Ba3LiLa4Sb3N3 in R3 by ML-r²SCAN+rVV10 → ωp 1.6 eV
Hf11GaAsW4S3 in Amm2, orthorhombic by ML-r²SCAN → ωp 2.4 eV
MgHfZn3 in Cmcm, orthorhombic by ML-r²SCAN → ωp 4.3 eV
Sc6IrAs3Se2 in C2/m by ML-r²SCAN+rVV10 → ωp 2.5 eV
Hf3Cu7Sn7P11 in R3m by ML-r²SCAN+rVV10 → ωp 1.9 eV
ZrCrNi4Ge2 in Cmc21, orthorhombic by ML-r²SCAN → Drude plasma frequency calculated with r2SCAN 1.9 eV
ZrNb8 in I4/mmm, tetragonal by ML-r²SCAN → ωp 6.2 eV
Zr8Sc6Nb3Ga3O4 in P3m1, trigonal by ML-r²SCAN → ωp 2.1 eV
Y2IrRh3Si4 in P-4m2, tetragonal by ML-r²SCAN → ωp 4.3 eV
ScTiMn2 in Fm-3m, cubic by ML-r²SCAN → ωp 4.9 eV
Co5PtS8 in F-43m, cubic by ML-r²SCAN → ωp 2.2 eV
CrAl3 in C2/m, monoclinic by ML-r²SCAN → ωp 2.6 eV
Cr3In2Se2 in R-3m, rhombohedral by ML-r²SCAN → ωp 2.4 eV
Mg17PbCr11 in Pna21, orthorhombic by ML-r²SCAN → ωp 1.9 eV
SrZr2C3 in C2/m, monoclinic by ML-r²SCAN, from the Fermi surface → ⟨ωp⟩ 3.3 eV
Nd8Sc2NiTe6P4 in R3, rhombohedral by ML-r²SCAN, from the Fermi surface → ⟨ωp⟩ 1.5 eV
Ca8Zn2Ga15Cu3Ir9 in Cm, monoclinic by ML-r²SCAN → ωp 3.4 eV
Mg2Zn22FeCo in Pmm2, orthorhombic by ML-r²SCAN → ωp 3.9 eV
Y6InS5 in C2/m, monoclinic by ML-r²SCAN+rVV10 → ωp 3.8 eV
U3Fe2Ge7 in Cmmm by ML-r²SCAN → ωp 1.9 eV
Ca2LaInTe4 in P2/m, monoclinic by ML-r²SCAN+rVV10 → ωp 0.7 eV
Ag6MnGeS8 in F-43m, cubic by ML-r²SCAN → Drude plasma frequency calculated with r2SCAN 1.7 eV
Mg3RuO5 in Pmmm, orthorhombic by ML-r²SCAN → ωp 1.4 eV
Hf2MoSn in P4/mmm, tetragonal by ML-r²SCAN → ωp 3.7 eV
BiSb4Se8 in P-6, hexagonal by ML-r²SCAN+rVV10, from the Fermi surface → ⟨ωp⟩ 1.4 eV
ZrNi2Ge2 in P4/nmm, tetragonal by ML-r²SCAN → ωp 4.0 eV
Y6Zn3Ag2Ir3Au in P-3m1 by ML-r²SCAN → ωp 3.3 eV
Y4Ni3Sn4 in R3, rhombohedral by ML-r²SCAN → ωp 2.1 eV
LaRu2Al10 in Cmcm by ML-r²SCAN → ωp 2.1 eV
Ca8SiAg3O24 in P-42m, tetragonal by ML-r²SCAN+U → ωp 0.9 eV
MgZrAu2 in Fm-3m by ML-r²SCAN → ωp 5.4 eV
Mg2NbRh3 in P-3m1, trigonal by ML-r²SCAN → ωp 2.2 eV